* amorphous In₂₂Sb₄₁Se₂₅Sn₁₂: ML-r2SCAN+rVV10 (remark: a learned potential made the glass) mean coordination number ⟨r⟩ 3.5